Q: What does ML-r2SCAN give for Y₂Pt₅GaB₂ (P4/mbm, no. 127)?
A: The formation enthalpy is -0.90 eV atom⁻¹.

Task: estimate the ML-r2SCAN result for Al2Cu5Pd5 (P4/mmm).
Answer: formation enthalpy -0.41 eV atom⁻¹